ML-DFT-r2SCAN predicts that InS<sub>3</sub>Sc in Pnma has an ε(0) of 13.0.